Output of a DFT surrogate for known or invented materials (not first-principles results):

Q: What does ML-r2SCAN give for Li$_3$RuO$_4$ [P2/c, no. 13]?
A: The electron effective mass is 10.1 m_e.